# Learned estimates of DFT results for materials that may not exist (not calculations)

Mg (101̄0)–antimonene monolayer interface
functional: ML-r2SCAN+rVV10 with HSE06 band edges
remark: this method failed a lab check
n-type Schottky barrier height: 0.65 eV

monolayer antimonene on Ta(111)
functional: ML-r2SCAN+rVV10 with HSE06 band edges
remark: this method failed a lab check
n-type Schottky barrier height: 1.21 eV

Sc₃Bi₂Se (103) [Fddd]
functional: ML-r²SCAN
electron work function: 3.70 eV

RbCaSb [P6₃/mmc]
functional: ML-r²SCAN
clamped-ion permittivity ε∞ computed with the r2SCAN functional: 6.37

La3Mg7Tl4 [Immm]
functional: ML-r²SCAN
electron-phonon resistivity at 300 K: 64 μΩ-cm

a-Si₀.₇₃B₀.₁₉Ba₀.₀₈O₁.₈₂₅
functional: ML-r2SCAN+rVV10
remark: a learned potential made the glass
Young's modulus: 50.8 GPa

Mn₉Si₄Zr₂ (001) [I4̄2m]
functional: ML-RPBE
RPBE ΔE_ads(*H): -0.68 eV

Al₅As₃Se₃ (110) [Cm]
functional: ML-r2SCAN+rVV10
VBM depth below vacuum: 5.89 eV

ordered Sb₂Se₀.₇₅S₂.₂₅ [P1̄], substitutional As impurity at the Sb site (AsSb), at the allowed chemical potentials that minimize its formation energy
functional: ML-r2SCAN+rVV10 with HSE06 band edges
remark: further charges may be stable
formation energy (EF = Eg/2): 0.09 eV

KNbO₃/SrSnₓTi₁₋ₓO₃ (x = 0.25) interface, (001) orientation, at the in-plane lattice constant of NaSbO₃
functional: an ML model of a dielectric-dependent hybrid+SOC
remark: this method failed a lab check
band offset CBM(SrSn₀.₂₅Ti₀.₇₅O₃) − CBM(KNbO₃): 0.88 eV

Sr₂YCu₃O₆ [I4₁/a]
functional: ML-DD-r2SCANH with spin-orbit coupling
estimated bandgap energy: 2.79 eV

Ba4Ti3ZrO12 [P-1]
functional: ML-r2SCAN+U and HSE06
static dielectric constant: 86